Estimated by a model fitted to DFT

## monoclinic gallium oxide, nearest-neighbor V_Ga–V_Ga pair
estimated DFT-HSE06 results
binding energy (positive if they attract) (between neutral defects): 1.65 eV

## zinc-blende GaAs [F-43m], Zn on Ga's site next to interstitial Cu
surrogate DFT-HSE06 results
binding energy (positive if they attract) (Fermi level at the valence band's top): 0.51 eV

## diamond cubic silicon [Fd-3m], nearest-neighbor Pt_Si–Ge_Si pair
estimated DFT-HSE06 results
remark: shallow levels aren't counted
transition level above valence band (+2/+1): 0.01 eV

## cubic gallium phosphide, nearest-neighbor Fe_i–Se_P pair
ML-DFT-HSE06 results
binding energy (positive if they attract) (Se_P(+1) + Fe_i(0) → Se_P–Fe_i(+1)): 0.04 eV

## 4H-silicon carbide, nearest-neighbor Ni_i–K_i pair
ML-estimated DFT-HSE06 results
binding energy (positive if they attract) (Fermi level at mid-gap): 0.3 eV

## zinc-blende indium phosphide, Cl–vacancy pair moving on the P sublattice, +1 charge state
ML-predicted DFT-r2SCAN results
migration barrier: 2.17 eV

## cubic indium oxide, nearest-neighbor C_O–C_In pair
surrogate DFT-HSE06 results
remark: shallow levels aren't counted
transition level above valence band (+7/+5): 0.72 eV

## CaF2 (calcium fluoride) [Fm-3m], nearest-neighbor Ga_Ca–Al_Ca pair
surrogate DFT-HSE06 results
binding energy (positive if they attract) (Fermi level at the conduction band's bottom): 0.74 eV

## monoclinic zirconia [P2_1/c], nearest-neighbor N_i–Cd_Zr pair
ML-estimated DFT-HSE06 results
remark: shallow levels aren't counted
transition level above valence band (-1/-3): 3.13 eV

## InGaZnO4 (IGZO) [P2/m], nearest-neighbor V_Ga–S_O pair, ordered alloy phase
ML-predicted DFT-HSE06 results
remark: shallow levels aren't counted
transition level above valence band (+4/+3): 0.49 eV

## α-quartz silica, nearest-neighbor C_i–Re_Si pair
ML-estimated DFT-HSE06 results
binding energy (positive if they attract) (Fermi level at the valence band's top): -3.49 eV

## 2H-molybdenum disulfide [P6_3/mmc], nearest-neighbor V_Mo–S_Mo pair
ML-predicted DFT-HSE06 results
binding energy (positive if they attract) (S_Mo(-1) + v_Mo(-2) → S_Mo–v_Mo(-3)): 0.46 eV

## zinc-blende SiGe, nearest-neighbor H_i–Co_i pair, ordered alloy phase
surrogate DFT-HSE06 results
binding energy (positive if they attract) (Fermi level at the conduction band's bottom): 0.78 eV

## HfZrO4 (HZO) [Pc], nearest-neighbor Sc_Zr–In_Hf pair, ordered alloy phase
estimated DFT-HSE06 results
remark: shallow levels aren't counted
transition level above valence band (+1/0): 0.49 eV

## monoclinic HfO2 [P21/c], Ni on Hf's site next to Ti on Hf's site
estimated DFT-HSE06 results
remark: shallow levels aren't counted
transition level above valence band (-3/-4): 5.29 eV

## alpha-Al2O3 [R-3c], B on Al's site next to Mg on Al's site
ML-DFT-HSE06 results
binding energy (positive if they attract) (B_Al(+1) + Mg_Al(0) → B_Al–Mg_Al(+1)): 0.82 eV

## rhombohedral LaAlO3 [R-3c], Se on O's site next to interstitial Cl
surrogate DFT-HSE06 results
remark: shallow levels aren't counted
transition level above valence band (0/-1): 3.25 eV

## YOF [R-3m], Nb migration by the interstitial mechanism, rhombohedral, charge +2
ML-estimated DFT-HSE06 results
migration barrier: 2 eV

## wurtzite gallium nitride, Fe_i diffusion, +3 charge state
ML-DFT-HSE06 results
migration barrier: 1.58 eV

## rock-salt magnesium oxide, P–vacancy pair moving on the Mg sublattice, +1 charge state
surrogate DFT-r2SCAN results
migration barrier: 3.36 eV

## ZnTe (zinc telluride) [F-43m], nearest-neighbor P_Zn–Nb_Zn pair
estimated DFT-HSE06 results
remark: shallow levels aren't counted
transition level above valence band (+2/0): 0.87 eV

## AlAs [F-43m], Ga migration by the interstitial mechanism, zinc-blende, charge +3
ML-predicted DFT-r2SCAN results
migration barrier: 1.23 eV

## 2H-aluminum nitride, nearest-neighbor K_i–C_N pair
ML-predicted DFT-HSE06 results
binding energy (positive if they attract) (C_N(-1) + K_i(+1) → C_N–K_i(0)): 0.92 eV

## zinc-blende boron arsenide, nearest-neighbor Ta_B–Mg_B pair
ML-DFT-HSE06 results
remark: shallow levels aren't counted
transition level below conduction band (+1/0): 0.76 eV